Estimates from a network trained on simulations.

With ML-r2SCAN meta-GGA, we obtain for Sr3Al2Ge4 [C2221] a ΔEf of -0.54 eV atom⁻¹.

With ML-r2SCAN+rVV10, we obtain for ZnSnBi2 [Pmmn] a ΔEf of 0.11 eV atom⁻¹.

With ML-r2SCAN meta-GGA, we obtain for Ag2HgI2 [R-3m] a ΔEf of -0.20 eV atom⁻¹.

With ML-r2SCAN+rVV10, we obtain for Sc3In2Si3Sb2O15 [R-3] a ΔEf of -2.70 eV atom⁻¹.

With ML-r2SCAN meta-GGA, we obtain for Ba3AlO4 [I4/mcm] a ΔEf of -2.85 eV atom⁻¹.

With ML-r2SCAN meta-GGA, we obtain for Hf12Zr3Ag2N11 [P3m1] a ΔEf of -1.57 eV atom⁻¹.

Calculations on Ti3NbNi4 [Pmmm] with ML-r2SCAN meta-GGA yield a ΔEf of -0.30 eV atom⁻¹.

With ML-r2SCAN meta-GGA, we obtain for Na3Tc2PdO6 [C2/m] a ΔEf of -1.56 eV atom⁻¹.

Calculations on Ag9GaS6 [P1] with ML-vdW-DF-cx yield a ΔEf of -0.17 eV atom⁻¹.

Calculations on Al12SbAs2P9 [Cm] with ML-r2SCAN+rVV10 yield a ΔEf of -0.65 eV atom⁻¹.

With ML-r2SCAN+rVV10, we obtain for CsAl4CdAg5 [P4/nmm] a ΔEf of -0.10 eV atom⁻¹.

With ML-HSE06 hybrid DFT, we obtain for LiBa3Y3Sn5O18 [P21/m] a ΔEf of -2.44 eV atom⁻¹.

Calculations on ordered ZnBr0.5Cl1.5 [Pm] with ML-r2SCAN+rVV10 yield a ΔEf of -1.31 eV atom⁻¹.

With ML-r2SCAN meta-GGA, we obtain for Sr2Ir2Pd5Rh3 [P-4] a ΔEf of -0.19 eV atom⁻¹.

With ML-r2SCAN meta-GGA, we obtain for K7LaIrTa7O24 [R3m] a ΔEf of -2.84 eV atom⁻¹.

Calculations on Mg3Ga2S4 [P-3m1] with ML-r2SCAN+rVV10 yield a ΔEf of -1.18 eV atom⁻¹.

Calculations on BaGa6RuPt4 [I-4] with ML-r2SCAN meta-GGA yield a ΔEf of -0.66 eV atom⁻¹.

With ML-rev-vdW-DF2, we obtain for BaAcRh [Pmmn] a ΔEf of -0.38 eV atom⁻¹.

With ML-r2SCAN meta-GGA, we obtain for YV3Ga8Ge2Rh6 [P-4m2] a ΔEf of -0.57 eV atom⁻¹.

With ML-r2SCAN meta-GGA, we obtain for FeY34Ge70 [P6/m] a ΔEf of -0.66 eV atom⁻¹.

Calculations on Sr2Zn3Sn5 [Ibam] with ML-r2SCAN meta-GGA yield a ΔEf of -0.33 eV atom⁻¹.

Calculations on Al3GaHg10Te16 [C2] with ML-r2SCAN meta-GGA yield a ΔEf of -0.30 eV atom⁻¹.

With ML-DFT (PBEsol), we obtain for tin niobate (SnNb2O6) [Pbcn] a ΔEf of -2.43 eV atom⁻¹.

With ML-HSE06 hybrid DFT, we obtain for La2TeO5 [P21/c] a ΔEf of -2.65 eV atom⁻¹.

Calculations on palladium sulfate (PdSO4) [Pbam] with ML-HSEsol yield a ΔEf of -0.99 eV atom⁻¹.

With ML-r2SCAN meta-GGA, we obtain for BaSnGe [P63/mmc] a ΔEf of -0.62 eV atom⁻¹.

With ML-r2SCAN meta-GGA, we obtain for Y6MgIn3Ni3Rh [P-4m2] a ΔEf of -0.49 eV atom⁻¹.

With ML-r2SCAN+rVV10, we obtain for C8H8Ag2N6O11Zn [P-1] a ΔEf of -0.47 eV atom⁻¹.

With ML-r2SCAN+rVV10, we obtain for La3Sc7Te9As [P4/mmm] a ΔEf of -1.50 eV atom⁻¹.

With ML-r2SCAN meta-GGA, we obtain for ordered Ba0.5Sr0.5B [Amm2] a ΔEf of -0.09 eV atom⁻¹.

With ML-HSE06+D3, we obtain for TlPrP2S7 [P21/c] a ΔEf of -0.88 eV atom⁻¹.

With ML-r2SCAN0, we obtain for Ce5ScInGa2O16 [C2/m] a ΔEf of -3.27 eV atom⁻¹.